Estimates for ideal, clean interfaces

Fm-3m LaH2(111) on Pm-3m SrTl(111) / surrogate r²SCAN+rVV10 / separation work 1.14 J/m2
ZrTe2 (0001) deposited on SrF2 (111) / surrogate r²SCAN+rVV10 (remark: this method failed a lab check: work of separation) / separation work 0.27 J/m2
Pm-3n Nb3Au(100) on Pm-3m TmMg(110) / surrogate r²SCAN+rVV10 / separation work 3.14 J/m2
Fm-3m Rh(111) on P212121 ZnO2H2(010) / surrogate r²SCAN+rVV10 (remark: this method failed a lab check: work of separation) / separation work 1.57 J/m2
interface between Zn (0001) and rock salt-structured ZrN (001) / surrogate r²SCAN+rVV10 (remark: this method has passed no lab check, and failed one on pairs that react) / ideal work of separation (W_sep) 1.7 J/m2
TaRu (101) deposited on Mo (100) / surrogate r²SCAN+rVV10 / separation work 4.84 J/m2
Ru7B3 (10-10) deposited on CdAs2 (110) / surrogate r²SCAN+rVV10 (remark: this method failed a lab check: work of separation) / separation work 2.18 J/m2
NiAl (111) deposited on AlTi4N3 (0001) / surrogate r²SCAN+rVV10 / separation work 4.6 J/m2
Pt3Si (110) deposited on YGa2 (0001) / surrogate r²SCAN+rVV10 / separation work 3.87 J/m2
Pt(001) on RuB2(110) (ruthenium diboride structure) / surrogate r²SCAN+rVV10 (remark: this method has passed no lab check, and failed one on pairs that react) / ideal work of separation (W_sep) 4.7 J/m2
GaAsO4 (0001) deposited on WSe2 (0001) / surrogate r²SCAN+rVV10 / separation work 0.38 J/m2
Ca2ZnN2 (001) deposited on Cu2ZnGeS4 (001) / surrogate r²SCAN+rVV10 / separation work 1.27 J/m2
Pnma TiB(001) on F-43m CdTe(110) / surrogate r²SCAN+rVV10 (remark: this method failed a lab check: work of separation) / separation work 1.66 J/m2
fcc Co (110) deposited on Nb3B4 (001) / surrogate r²SCAN+rVV10 / separation work 4.13 J/m2
CuPd(110) on GeO2(101) (rutile structure) / surrogate r²SCAN+rVV10 (remark: this method failed a lab check: a work of adhesion's change between two substrates) / ideal work of separation (W_sep) 1.65 J/m2
TiSe (10-10) deposited on Hf3AlN (010) / surrogate r²SCAN+rVV10 / separation work 2.41 J/m2
YbIn (110) deposited on NaO (10-10) / surrogate r²SCAN+rVV10 (remark: this method failed a lab check: work of separation) / separation work 1.45 J/m2
Ti2N (111) deposited on MgBe2N2 (10-11) / surrogate r²SCAN+rVV10 (remark: this method failed a lab check: work of separation) / separation work 2.8 J/m2
Pnma NiGe(001) on Fm-3m InTe(100) / surrogate r²SCAN+rVV10 / separation work 1.02 J/m2
Sc(0001) on YF3(111) (β-YF3 structure) / surrogate r²SCAN+rVV10 (remark: this method failed a lab check: a work of adhesion's change between two substrates) / ideal work of separation (W_sep) 1.22 J/m2
LaRu2 (111) deposited on NbSe2 (0001) / surrogate r²SCAN+rVV10 / separation work 2.09 J/m2
P63/mmc C(0001) on Cmcm ScGe(111) / surrogate r²SCAN+rVV10 / separation work 0.3 J/m2
Nb2B3 (010) deposited on TaC (100) / surrogate r²SCAN+rVV10 / separation work 5.13 J/m2
Pd(111) on YB-ended YB2(11−21) (aluminium diboride structure) / surrogate r²SCAN+rVV10 (remark: this method has passed no lab check, and failed one on pairs that react) / ideal work of separation (W_sep) 4.14 J/m2